The Y–W exchange defect in triclinic Y₂W₂O₉ in P1̄ (charge: 0) was studied in ML-r2SCAN, where its formation energy of a close antisite pair equals 3.78 eV.

The Cu–Ge exchange defect in tetragonal HfCuGe in I4/mmm (charge: 0) was studied in ML-r2SCAN, where its formation energy of a close antisite pair equals 1.85 eV.

Within ML-r2SCAN, Ni and Mg on each other's sites in LaNiMg2 in Cmcm (charge: 0) is found to have a formation energy of a close antisite pair of 1.39 eV.

The Mn–Ta exchange defect in cubic TaMn₂ in Fd3̄m (charge: 0) was studied in ML-r2SCAN, where its formation energy of a close antisite pair equals 0.95 eV.